Estimates, from a fitted model

Columns: ML-estimated average atomic volume [Å³]; ML-estimated melting point [K]
SrRu<sub>2</sub>Si<sub>1.4</sub>P<sub>0.6</sub>, 18.0 1868
Si(PO<sub>4</sub>)F, 12.1 915
Ti2Nb2H4O11 (space group P-1), 10.5 1109
InH<sub>14</sub>C<sub>4</sub>I<sub>4</sub>Sb<sub>2</sub> (space group #14), 17.7 434
SrLi<sub>0.97</sub>H<sub>0.03</sub>Br, 28 978
Sr<sub>5</sub>C<sub>2</sub>Br<sub>9</sub>, 30 937
Y<sub>2</sub>O<sub>2</sub>Se, 17.1 2341
neodymium cobalt zirconium boride (NdCo3ZrB), 14.3 1611
K4Ag32SnSe4O16, 17.3 1086
CoH<sub>6</sub>B<sub>4</sub>Se<sub>5</sub>, 15.2 578
VCoGe<sub>6</sub>O<sub>14</sub>, 12.0 1456
P<sub>2</sub>Au, 18.6 1115
Gd<sub>2</sub>LuO<sub>3</sub>F<sub>3</sub>, 13.3 2300
HBrO (space group #166), 17.3 288
AlH12PN3, 10.2 386
K<sub>2</sub>Te<sub>4</sub>W<sub>4</sub>O<sub>25</sub>, 13.8 1239